α-Ti3AlC2(0001)/4H SiC(0001)A by ML-r2SCAN+rVV10 with HSE06 band edges (remark: this method failed a lab check) => electron Schottky barrier 1.94 eV
IrSiS [P21/c, #14], bismuth-on-sulfur substitution, growth conditions most conducive to defect formation by ML-r2SCAN with HSE06 band edges (remark: further charges may be stable) => formation energy with the Fermi level at midgap 2.20 eV
langasite-type CNGS by ML-HSE06 hybrid DFT => optical permittivity ε_opt 3.22
La2NiSiO6 [P21/c, #14] by ML-r2SCAN+U (remark: without LO-TO splitting) => highest Γ-point phonon frequency 766 1/cm
bismuth aluminum oxide BiAlO3 [P-1, #2], magnesium-on-aluminum substitution by ML-r2SCAN with HSE06 band edges (remark: further charges may be stable) => (-1/0) defect level above the top of the valence band 0.83 eV
ordered Mg0.2Hg0.8S [R-3m, #166] by ML-r2SCAN+rVV10 => G 16.3 GPa
C14Cs12MnBr2I4S [P21/c, #14] by ML-r2SCAN+rVV10 => conduction-band effective mass 2.74 m_0
zinc molybdenum nitride ZnMoN2 [P63/mmc, #194], native molybdenum interstitial by ML-HSE06 hybrid DFT (remark: further charges may be stable) => (0/+1) defect level above the top of the valence band 0.68 eV